Machine-learning estimates, not calculations

I4/mmm Sr$_2$TiO$_4$(001)/P-4m2 HgCdTe$_2$(100) [zincblende (110)] interface by ML-predicted r²SCAN+rVV10 → interfacial work of separation 0.4 J/m2